These notes report only estimates from a machine-learned model of what the named methods would give, not calculations or measurements. Some random noise has been added.

If you need the pair binding strength (energy by which the neutral pair lies below its separate neutral constituents) for a complex of the Ta interstitial and interstitial Ru at nearest-neighbour separation in SrTiO3 (I4/mcm), ML-HSE06 gives 2.0 eV.
The ML-HSE06 value of the neutral-state binding energy for a complex of the Sb_Se substitutional defect and Fe at a site normally held by Mo at nearest-neighbour separation in monolayer MoSe2 is 0.98 eV.
For a pair of adjacent defects in WS2 (P63/mmc) comprising one Cl atom in an interstitial position and Ge substituting for W, we find the ML-HSE06 pair binding strength (energy by which the neutral pair lies below its separate neutral constituents) to be 0.9 eV.
System: a pair of adjacent defects in Y2O3 comprising a single C atom replacing O and the Si_O substitutional defect; functional: ML-HSE06; pairing energy (isolated neutral defects minus neutral pair, positive if bound): 2.5 eV.
Entry for Si occupying one As site adjacent to an extra S atom between lattice sites in BAs (remark: all defects neutral): ML-HSE06 binding energy = 1.5 eV.
For the defect binding energy (pair and separate parts all uncharged, positive means bound) of the nearest-neighbour configuration of an extra Ta atom between lattice sites and the C_i defect in Ga2O3 (C2/m), ML-HSE06 yields about 1.7 eV.
We consider ZrSiO4 (I41/amd) with C occupying one O site sitting right next to the C_O substitutional defect, for which the ML-HSE06 pair binding energy (energy of the isolated neutral defects minus that of the neutral pair) is 3.3 eV.
Within the ML-HSE06 approximation, the neutral complex binding energy for one Na atom in an interstitial position directly beside the Sb-on-Sn substitution in rutile SnO2 takes the value about 0.4 eV.
For P substituting for O and an extra B atom between lattice sites on neighbouring sites in HfO2 (Pca21), ML-HSE06 gives the binding energy (cost of moving the two defects far apart, all species neutral) as 3.55 eV.
The ML-HSE06 data give the binding energy (neutral pair relative to its separate neutral parts, positive if bound) for the nearest-neighbour pair of an extra Fe atom between lattice sites and S on the O sublattice in HfO2 (Pca21) as about 0.2 eV.
[ML-HSE06] The binding energy (cost of moving the two defects far apart, all species neutral) for an extra Fe atom between lattice sites directly beside an extra Au atom between lattice sites in zinc-blende BAs is about 1.2 eV.
Entry for the nearest-neighbour pair of a single As atom replacing O and an interstitial Fe atom in Cu2O: ML-HSE06 binding energy (separated minus paired, all defects neutral) = about 2.0 eV.
When a single W interstitial immediately neighbouring an extra Zn atom between lattice sites in bixbyite In2O3 is treated with ML-HSE06, the neutral binding energy (referenced to the two isolated neutral defects, positive if pairing is favoured) is about -0.3 eV.
In the ML-HSE06 description of Co substituting for Ga with the Fe_i defect as its nearest neighbour in Ga2O3 (C2/m), the neutral-state binding energy is 1.0 eV.
ML-HSE06 puts the pair binding strength (energy by which the neutral pair lies below its separate neutral constituents) for Ti substituting for Si with an interstitial Cu atom as its nearest neighbour in SiC (F-43m) at 0.91 eV.
The ML-HSE06 data give the binding energy for the nearest-neighbour configuration of As on the W sublattice and the Fe-on-W substitution in bulk 2H-WSe2 (remark: all defects neutral) as 0.33 eV.
For a system consisting of Se at a site normally held by S with one Ru atom adsorbed on the sheet as its nearest neighbour in monolayer MoS2, the ML-HSE06 binding energy (drop in energy from two distant neutral defects to one neutral pair) is 0.2 eV.
